Predictions of a model fitted to DFT (not calculations).

Q: What does ML-r²SCAN with hybrid band edges give for the interface between B₂Hf₂O₇ and Ge (remark: a learned potential made the glass; this method failed a lab check)?
A: The electron barrier height is 3.33 eV.

Task: estimate the ML-r²SCAN with hybrid band edges result for amorphous La0.8Ti0.2O1.6 on 4H-SiC (remark: a learned potential made the glass; this method failed a lab check).
Answer: electron barrier height 0.30 eV